Approximate values from a learned model for possibly hypothetical materials

[ML-r2SCAN] hexagonal Na6O(10-11) slab (P63/m): WF = 2.58 eV
[ML-r2SCAN on a learned potential's paths] orthorhombic Ba2CuIr4Si4 (Cmcm), Ba vacancy (V_Ba) diffusion, path: the easiest: migration barrier = 0.94 eV
[ML-r2SCAN+rVV10 with HSE06 band edges] rhombohedral LaCuO2 (01-12) covered by rhombohedral Sb (0001) (remark: this method failed a lab check): n-SBH = 2.17 eV
[ML-HSE06] Ca3SiO (Pnma), Mn on Si's site (remark: further charges may be stable): ε(0/−1) − E_v = 0.29 eV
[ML-r2SCAN+U] orthorhombic Rb2KCo2F7 (Imm2): CBM effective mass = 19.6 m_e
[ML-r2SCAN+rVV10] orthorhombic AlAs5(110) slab (Pbam): ionization energy = 5.08 eV
[ML-r2SCAN] Ge4Ti5O18 (P-1): bulk modulus B = 205 GPa
[ML-r2SCAN] hexagonal Cs3Zr9Ti8N18 (P63mc): intraband plasma frequency = 2.52 eV
[ML-r2SCANh] Ca3Ac2Cr3InS12 (Cm): electronic contribution to the dielectric constant = 6.54
[ML-HSE06] wurtzstannite Cu2ZnSnS4, Sb_Sn defect (remark: further charges may be stable): ε(+1/0) − E_v = 0.55 eV
[ML-r2SCAN] rhombohedral CaGeO3 (R3c), interchange of one Ge atom and one Ca atom, charge: 0: energy required to interchange two atoms on nearby lattice sites = 4.30 eV
[ML-r2SCAN+rVV10 with HSE06 band edges] tetragonal CdIn2Te4 (I-4), Te_Cd defect, growth conditions giving the lowest defect formation energy (remark: further charges may be stable): defect formation energy at mid-gap = 1.27 eV
[ML-r2SCAN+rVV10] hexagonal ZrB2 (11-20)/tetragonal TaTe4 (100) interface (remark: this method failed a lab check): work of separation W_sep = 1.44 J/m²
[ML-r2SCAN] amorphous Fe32Co39W19P10 (remark: a learned potential made the glass; the modulus is about 15% above a fully relaxed glass's): elastic modulus = 174 GPa
[ML-r2SCAN with HSE06's shift] amorphous germanium-arsenic-selenium-sulfur (25 at.% Ge, 24 at.% As, 37 at.% Se and 14 at.% S) (remark: a learned potential made the glass; this method failed a lab check): predicted Tauc gap = 1.40 eV
[ML-r2SCAN+rVV10] tetragonal HgCdSe2 (I-42d), temperature: 300: directionally averaged lattice thermal conductivity κ_l at 300 K for a monoisotopic composition (Peierls–Boltzmann equation, r2SCAN) = 0.55 W/mK
[ML-r2SCAN] orthorhombic BeSeO3·H2O (P212121): low-frequency dielectric constant = 5.66
[ML-r2SCAN+rVV10 with HSE06 band edges] orthorhombic TiP2S6 (110)/monoclinic Ba3P14 (010) junction: VBO (film − the substrate) = -0.92 eV
[ML-HSE06 + spin-orbit coupling] SiGe (6.25% Ge)/Ge interface on a (001) Si0.25Ge0.75 substrate (remark: this method failed a lab check): CBO (second layer − the first layer) = 0.69 eV
[ML-r2SCAN with HSE06 band edges] PdBi2 contact on O-terminated diamond (110) (remark: this method failed a lab check): n-SBH = 3.52 eV
[ML-r2SCAN] tantalum-nickel-tungsten metallic glass (60 at.% Ta, 31 at.% Ni and 9 at.% W) (remark: a learned potential made the glass): energy of formation ΔE_f = 0.04 eV/atom
[ML-r2SCAN+rVV10 with HSE06 band edges] Zr (0001)–monolayer PtS2 interface (remark: this method failed a lab check): n-SBH = 1.83 eV
[ML-r2SCAN] crystalline Hf3MoN4/amorphous HfO2 (remark: a learned potential made the glass): unrelaxed W_ad = 2.45 J/m²
[ML-r2SCAN] AuGa contact on Ge (001): interfacial energy σ = 0.70 J/m²
[ML-r2SCAN+rVV10] monoclinic MgTl3GaBi2F14 (Cm): effective hole mass = 4.2 m_e
[ML-HSE06] orthorhombic KSr2BiO5 (Immm): predicted E_gap = 2.90 eV
[ML-r2SCAN+rVV10, quasi-harmonic to first order] tetragonal CdAl2SiP4 (I-42m): average linear CTE at 300 K (r2SCAN) = 4.0 ppm/K
[ML-r2SCAN] MAX-phase Ti2AlN: bulk resistivity at room temperature = 18.5 μΩ-cm
[ML-r2SCAN] Ge solute in Cu at 550 K: ΔG_seg at grain boundaries = -0.39 eV
[ML-r2SCAN] orthorhombic Ta2AgAl3 (Cmmm): bulk modulus B = 155 GPa
[ML-r2SCAN] orthorhombic Ir5Ga(100) slab (Cmmm): WF = 5.15 eV
[ML-r2SCAN] amorphous Ag38S58Se4 (remark: a learned potential made the glass): static dielectric constant = 17.0